Machine-learning estimates, not calculations

P63mc CdSe(11-20) on Fm-3m NdN(100) | estimated r2SCAN+rVV10 | work of separation per unit area 0.72 J/m²
Fm-3m Co2MnSi(111) on Fm-3m LiF(100) | estimated r2SCAN+rVV10 (remark: this method failed a lab check: work of separation) | work of separation per unit area 0.45 J/m²
Cmmm BiTi8O7(010) on top of P63/mmc Ti2GaN(0001) | estimated r2SCAN+rVV10 | work of separation per unit area 3.32 J/m²
Al(111)/MoB(110) (α-MoB structure) | estimated r2SCAN+rVV10 (remark: this method has passed no lab check, and failed one on pairs that react) | interface separation energy 2.97 J/m²
Fm-3m Al(110) on top of Pm-3m SrHg(100) | estimated r2SCAN+rVV10 | work of separation per unit area 1.74 J/m²
P6322 Ni3N(11-21) on top of I4/mmm WSi2(001) | estimated r2SCAN+rVV10 | work of separation per unit area 3.96 J/m²
P-6m2 WN(10-10) on top of P63/mmc SrCuAs(10-10) | estimated r2SCAN+rVV10 (remark: this method failed a lab check: work of separation) | work of separation per unit area 1.02 J/m²
Fm-3m DyH2(111) on top of P-62m Pd2Si(0001) | estimated r2SCAN+rVV10 | work of separation per unit area 2.75 J/m²
P41212 TeO2(100) on top of P41212 SiO2(001) | estimated r2SCAN+rVV10 | work of separation per unit area 1.76 J/m²
Fd-3m ZrMo2(100) on top of Pm-3m PrCd(100) | estimated r2SCAN+rVV10 | work of separation per unit area 3.35 J/m²
P63/mmc Co(0001) on top of P-3m1 BaMg2P2(0001) | estimated r2SCAN+rVV10 (remark: this method failed a lab check: work of separation) | work of separation per unit area 1.74 J/m²
R-3c LaAlO3(01-12) on top of Fm-3m Mg2Ge(111) | estimated r2SCAN+rVV10 | work of separation per unit area 1.18 J/m²
Fm-3m Co(100) on P63/mmc SrCuAs(0001) | estimated r2SCAN+rVV10 (remark: this method failed a lab check: work of separation) | work of separation per unit area 0.86 J/m²
P4/nmm ZrSiSe(001) on top of P63/mmc Mg(0001) | estimated r2SCAN+rVV10 | work of separation per unit area 0.68 J/m²
Pm-3m TbZn(100) on top of Fd-3m HfMo2(110) | estimated r2SCAN+rVV10 | work of separation per unit area 3.74 J/m²
P42/mnm TiO2(110) on top of C2/c SrAl4O7(001) | estimated r2SCAN+rVV10 | work of separation per unit area 2.26 J/m²